Rough figures, taken from calculations and perturbed at random

One In atom in place of a host Ga atom immediately neighbouring a single C atom replacing O in β-Ga2O3 was studied in approximate HSE06, where its binding energy for C_O(0) + In_Ga(0) → C_O–In_Ga(0) equals 0.05 eV.